Estimates from a network trained on simulations (not simulated directly):

At the ML-r2SCAN with HSE06's shift level, amorphous Sr₀.₅₆Mg₀.₂₅Nb₀.₁₉O₀.₇₅₃N₀.₃₅₄ (remark: a learned potential made the glass; this method failed a lab check) shows a predicted Tauc gap of 3.3 eV.

According to ML-r2SCAN with HSE06's shift, amorphous Si13Ge22Te65 (remark: a learned potential made the glass; this method failed a lab check) has a predicted Tauc gap of 0.7 eV.

At the ML-r2SCAN with HSE06's shift level, amorphous 40.2Al₂O₃·30.8La₂O₃·29.1HfO₂ (remark: a learned potential made the glass; this method failed a lab check) shows a predicted Tauc gap of 5.8 eV.

At the ML-r2SCAN with HSE06's shift level, Si0.61W0.39O0.96N0.96 glass (remark: a learned potential made the glass; this method failed a lab check) shows a predicted Tauc gap of 3.3 eV.

At the ML-r2SCAN with HSE06's shift level, amorphous Mg₄₈Zn₂₃Te₂₉ (remark: a learned potential made the glass; this method failed a lab check) shows a predicted Tauc gap of 1.9 eV.

At the ML-r2SCAN with HSE06's shift level, amorphous Al₀.₇₇Sc₀.₂₃O₀.₆N₀.₆ (remark: a learned potential made the glass; this method failed a lab check) shows a predicted Tauc gap of 4.2 eV.

According to ML-r2SCAN with HSE06's shift, amorphous As29Sn26Ta25Y20 oxide (remark: a learned potential made the glass; this method failed a lab check) has a predicted Tauc gap of 4.4 eV.

According to ML-r2SCAN with HSE06's shift, amorphous Ga₁₃Ge₂₀Te₅₅Se₁₂ (remark: a learned potential made the glass; this method failed a lab check) has a predicted Tauc gap of 0.7 eV.

According to ML-r2SCAN with HSE06's shift, amorphous Al₀.₆₆Hf₀.₃₄O₁.₁₁₃N₀.₃₇₁ (remark: a learned potential made the glass; this method failed a lab check) has a predicted Tauc gap of 4.3 eV.

At the ML-r2SCAN with HSE06's shift level, amorphous 91.9SiO₂·5.4B₂O₃·2.7La₂O₃ (remark: a learned potential made the glass; this method failed a lab check) shows a predicted Tauc gap of 7.0 eV.

At the ML-r2SCAN with HSE06's shift level, amorphous Zr52Ti26Ta22 oxide (remark: a learned potential made the glass; this method failed a lab check) shows a predicted Tauc gap of 4.4 eV.

According to ML-r2SCAN with HSE06's shift, amorphous Cr69Ga31 oxide (remark: a learned potential made the glass; this method failed a lab check) has a predicted Tauc gap of 3.8 eV.

At the ML-r2SCAN with HSE06's shift level, amorphous 55.8GeO₂·16.3Bi₂O₃·27.9BaO (remark: a learned potential made the glass; this method failed a lab check) shows a predicted Tauc gap of 4.0 eV.

According to ML-r2SCAN with HSE06's shift, amorphous Hf₀.₃₅Zr₀.₂₉Al₀.₂Si₀.₁₆O₀.₈₉₁N₀.₆₇₂ (remark: a learned potential made the glass; this method failed a lab check) has a predicted Tauc gap of 3.6 eV.

At the ML-r2SCAN with HSE06's shift level, amorphous Ge₆Te₅Se₈₉ (remark: a learned potential made the glass; this method failed a lab check) shows a predicted Tauc gap of 1.4 eV.

According to ML-r2SCAN with HSE06's shift, amorphous Al74Mg26 oxide (remark: a learned potential made the glass; this method failed a lab check) has a predicted Tauc gap of 5.2 eV.

According to ML-r2SCAN with HSE06's shift, amorphous In₃₀Ga₅Te₆₅ (remark: a learned potential made the glass; this method failed a lab check) has a predicted Tauc gap of 0.8 eV.

According to ML-r2SCAN with HSE06's shift, amorphous 56Al₂O₃·34La₂O₃·10B₂O₃ (remark: a learned potential made the glass; this method failed a lab check) has a predicted Tauc gap of 6.0 eV.

According to ML-r2SCAN with HSE06's shift, amorphous Hf54Si46 oxynitride with 43% N (remark: a learned potential made the glass; this method failed a lab check) has a predicted Tauc gap of 3.9 eV.

According to ML-r2SCAN with HSE06's shift, amorphous 58.8HfO₂·23.7SiO₂·14.4TiO₂·3.1Al₂O₃ (remark: a learned potential made the glass; this method failed a lab check) has a predicted Tauc gap of 4.4 eV.

According to ML-r2SCAN with HSE06's shift, amorphous W₂₆Ge₃₁Se₄₃ (remark: a learned potential made the glass; this method failed a lab check) has a predicted Tauc gap of 1.6 eV.

According to ML-r2SCAN with HSE06's shift, amorphous Si₀.₉₃Zr₀.₀₇O₀.₁₃₈N₁.₂₄₁ (remark: a learned potential made the glass; this method failed a lab check) has a predicted Tauc gap of 3.6 eV.

According to ML-r2SCAN with HSE06's shift, amorphous Si₀.₆Al₀.₄O₁.₁₇₉N₀.₄₁₄ (remark: a learned potential made the glass; this method failed a lab check) has a predicted Tauc gap of 5.6 eV.

At the ML-r2SCAN with HSE06's shift level, amorphous Al51Cu36Nb13 oxide (remark: a learned potential made the glass; this method failed a lab check) shows a predicted Tauc gap of 4.1 eV.

At the ML-r2SCAN with HSE06's shift level, amorphous 66SiO₂·19SrO·15ZrO₂ (remark: a learned potential made the glass; this method failed a lab check) shows a predicted Tauc gap of 5.9 eV.

At the ML-r2SCAN with HSE06's shift level, amorphous Fe81Zn13Sr6 oxynitride with 29% N (remark: a learned potential made the glass; this method failed a lab check) shows a predicted Tauc gap of 3.1 eV.

According to ML-r2SCAN with HSE06's shift, amorphous P15Se46Ge39 (remark: a learned potential made the glass; this method failed a lab check) has a predicted Tauc gap of 1.0 eV.

According to ML-r2SCAN with HSE06's shift, amorphous Ga₃₇Se₆₃ (remark: a learned potential made the glass; this method failed a lab check) has a predicted Tauc gap of 1.7 eV.

At the ML-r2SCAN with HSE06's shift level, amorphous 90.1SiO₂·5.5Al₂O₃·4.4B₂O₃ (remark: a learned potential made the glass; this method failed a lab check) shows a predicted Tauc gap of 7.6 eV.

According to ML-r2SCAN with HSE06's shift, amorphous N oxynitride with 50% N (remark: a learned potential made the glass; this method failed a lab check) has a predicted Tauc gap of 4.3 eV.

According to ML-r2SCAN with HSE06's shift, amorphous 56.1HfO₂·26.6Ta₂O₅·17.3La₂O₃ (remark: a learned potential made the glass; this method failed a lab check) has a predicted Tauc gap of 5.0 eV.

At the ML-r2SCAN with HSE06's shift level, amorphous Sn20As6S51Te23 (remark: a learned potential made the glass; this method failed a lab check) shows a predicted Tauc gap of 0.9 eV.